Surrogate-model predictions

crystal  space group  system  functional  result
w-AlN  -  nearest-neighbor Ni_Al–Y_Al pair  ML-HSE06  binding energy (positive if they attract) (Ni_Al(-2) + Y_Al(0) → Ni_Al–Y_Al(-2)) 0.23 eV
argutite (GeO2)  -  nearest-neighbor W_Ge–Na_i pair  ML-estimated HSE06  binding energy (positive if they attract) (W_Ge(+2) + Na_i(+1) → W_Ge–Na_i(+3)) -0.6 eV
sapphire (Al2O3)  -  nearest-neighbor W_Al–Cu_i pair  ML-estimated HSE06  binding energy (positive if they attract) (W_Al(-2) + Cu_i(-1) → W_Al–Cu_i(-3)) 1.51 eV
monoclinic HfO2  P21/c  nearest-neighbor In_Hf–Mn_i pair  ML-HSE06  binding energy (positive if they attract) (In_Hf(-1) + Mn_i(+1) → In_Hf–Mn_i(0)) 0.54 eV
cuprite Cu2O  -  nearest-neighbor Ca_Cu–Mo_Cu pair  estimated HSE06  binding energy (positive if they attract) (Ca_Cu(+1) + Mo_Cu(0) + e⁻ → Ca_Cu–Mo_Cu(0)) 0.59 eV
anatase TiO2  I41/amd  nearest-neighbor Ge_Ti–Ti_O pair  ML-HSE06  binding energy (positive if they attract) (between neutral defects) 0.85 eV
diamond-cubic Ge  Fd-3m  interstitial Li next to interstitial O  surrogate HSE06  binding energy (positive if they attract) (Li_i(+1) + O_i(0) → Li_i–O_i(+1)) 0.38 eV
BN  F-43m  In on B's site next to Li on B's site  ML-predicted HSE06  binding energy (positive if they attract) (In_B(0) + Li_B(+1) → In_B–Li_B(+1)) 1.15 eV
2H-MoS2  -  nearest-neighbor Ga_Mo–Mn_i pair  surrogate HSE06  binding energy (positive if they attract) (Ga_Mo(-2) + Mn_i(+2) → Ga_Mo–Mn_i(0)) 2.28 eV
diamond cubic Si  Fd-3m  N on Si's site next to vanadium (V, which isn't a vacancy) on Si's site  ML-estimated HSE06  binding energy (positive if they attract) (N_Si(0) + vanadium_Si(0) → N_Si–vanadium_Si(0)) 1.76 eV
zinc-blende GaSb  F-43m  vacancy of Sb next to interstitial Ni  ML-predicted HSE06  binding energy (positive if they attract) (Fermi level at the conduction band's bottom) 0.82 eV
β-Si3N4  P63/m  Ca on Si's site next to interstitial vanadium (V, which isn't a vacancy)  ML-predicted HSE06  binding energy (positive if they attract) (between neutral defects) 6.2 eV
wurtzite GaN  -  nearest-neighbor Lu_Ga–Si_Ga pair  ML-estimated HSE06  binding energy (positive if they attract) (between neutral defects) 0.12 eV
2H-WS2  P63/mmc  nearest-neighbor Sr_W–Sr_W pair  estimated HSE06  binding energy (positive if they attract) (Sr_W(-1) + Sr_W(0) → Sr_W–Sr_W(-1)) 1.69 eV
ZnGaInO4  P2/m  nearest-neighbor La_In–v_Zn pair, chemically ordered alloy  surrogate HSE06  binding energy (positive if they attract) (between neutral defects) 0.34 eV
4H-SiC  P63mc  Ga on Si's site next to vanadium (V, which isn't a vacancy) on Si's site  ML-predicted HSE06  binding energy (positive if they attract) (Fermi level at mid-gap) 0.13 eV